Values estimated by a neural network for real and hypothetical materials.

formula & symmetry & case & functional & remark & (1+/0) thermodynamic transition level above the valence band edge [eV] \\
\hline
K$_2$CeUN$_4$ & P2/m, #10 & O$_{N}$ center & ML-r2SCAN with HSE06 band edges & further charges may be stable & 1.8 \\
half-Heusler YNiSb & - & Se$_{Sb}$ center & ML-HSE06 & further charges may be stable & 0.4 \\
BeSn$_2$As$_3$ & C2, #5 & V$_{As}$ center & ML-DD-RSH-CAM & further charges may be stable & 0.2 \\
Sc2Zr3N6 & C2/m & Bi on N's site & ML-HSE06 & further charges may be stable & 1.2 \\
Sr$_4$CaSi$_2$N$_6$ & Fddd, #70 & Si$_{Ca}$ center & ML-r2SCAN with HSE06 band edges & further charges may be stable & 1.8 \\
orthorhombic perovskite SrHfO$_3$ & Pnma, #62 & La$_{Sr}$ center & ML-r2SCAN with HSE06 band edges & further charges may be stable & 5.7 \\
SI$_2$O$_6$ & C2/c, #15 & F$_{O}$ center & ML-DD-RSH-CAM & further charges may be stable & 2.4 \\
P$_4$O$_7$Se & P$\bar{1}$, #2 & O$_{i}$ center & ML-r2SCAN with HSE06 band edges & further charges may be stable & 0.8 \\